These calculated values have been blurred a little, so none is exact.

The approximate r2SCAN+rVV10 with HSE06 band edges prediction for the CBO (HgI$_2$ relative to In$_2$Se$_3$-tet) of HgI2 on In2Se3-tet is about 0.05 eV.
The CBO (Mo$_{0.75}$W$_{0.25}$S$_2$ relative to WTeS) obtained with approximate r2SCAN+rVV10 with HSE06 band edges for the 2D heterostructure Mo$_x$W$_{1-x}$S$_2$ (x = 0.75)/WTeS is about 0.73 eV.
Within approximate r2SCAN+rVV10 with HSE06 band edges, the CBO (SbI$_3$ relative to MoSi$_2$N$_4$) for SbI3 on MoSi2N4 comes to 0.0 eV.
Within the approximate r2SCAN+rVV10 with HSE06 band edges approximation, the CBO (GaSe relative to HfNBr) for GaSe on HfNBr takes the value about 0.6 eV.
With the approximate r2SCAN+rVV10 with HSE06 band edges functional, the CBO (CaFI relative to BiOCl) for the 2D heterostructure CaFI/BiOCl works out to about 3.03 eV.
For the 2D heterostructure CF/MoTe$_2$, approximate r2SCAN+rVV10 with HSE06 band edges gives the CBO (CF relative to MoTe$_2$) as -0.8 eV.
Method: approximate r2SCAN+rVV10 with HSE06 band edges; property: CBO (ZrS$_2$ relative to SnSe$_2$); structure: the 2D heterostructure ZrS$_2$/SnSe$_2$; value: -0.05 eV.
The value we adopt for the approximate r2SCAN+rVV10 with HSE06 band edges CBO (MoSeS relative to MoTe$_2$) of the 2D heterostructure MoSeS/MoTe$_2$ is about -0.89 eV.
Note that the approximate r2SCAN+rVV10 with HSE06 band edges CBO (arsenene relative to MoSi$_2$N$_4$) for the 2D heterostructure arsenene/MoSi$_2$N$_4$ is -0.11 eV.
Note on the 2D heterostructure HfSe$_2$/ZrS$_2$: CBO (HfSe$_2$ relative to ZrS$_2$) with approximate r2SCAN+rVV10 with HSE06 band edges is -0.05 eV.
This section concerns the 2D heterostructure LaOBr/WS$_2$, whose CBO (LaOBr relative to WS$_2$) in approximate r2SCAN+rVV10 with HSE06 band edges is about 1.16 eV.
For the 2D heterostructure Bi$_2$Te$_3$/BiTeCl, the CBO (Bi$_2$Te$_3$ relative to BiTeCl) at the approximate r2SCAN+rVV10 with HSE06 band edges level of theory is about 0.47 eV.
When MoSe2 on InSe is treated with approximate r2SCAN+rVV10 with HSE06 band edges, the CBO (MoSe$_2$ relative to InSe) is about -0.1 eV.
We consider the 2D heterostructure Ca(OH)$_2$/GeSe, for which the approximate r2SCAN+rVV10 with HSE06 band edges CBO (Ca(OH)$_2$ relative to GeSe) is 2.0 eV.
System: the 2D heterostructure GeBi$_2$Te$_4$/GaS; functional: approximate r2SCAN+rVV10 with HSE06 band edges; CBO (GeBi$_2$Te$_4$ relative to GaS): about -1.4 eV.
Next is the 2D heterostructure HgI$_2$/In2Se3-oct, where approximate r2SCAN+rVV10 with HSE06 band edges puts the CBO (HgI$_2$ relative to In$_2$Se$_3$-oct) at about 1.93 eV.
